Estimated by a model fitted to DFT

1. monoclinic HfO2 in P21/c, complex of a fluorine interstitial defect and an iron interstitial defect: ML-estimated hybrid DFT (HSE06) complex binding energy (positive if bound) for (F_i-Fe_i)[−3] from F_i[−1] + Fe_i[−2] 0.09 eV
2. hexagonal GaN, complex of a calcium dopant on a gallium site and a chlorine interstitial defect: ML-hybrid DFT (HSE06) complex binding energy (positive if bound) for (Ca_Ga-Cl_i)[−1] from Ca_Ga[−1] + Cl_i[0] 0.62 eV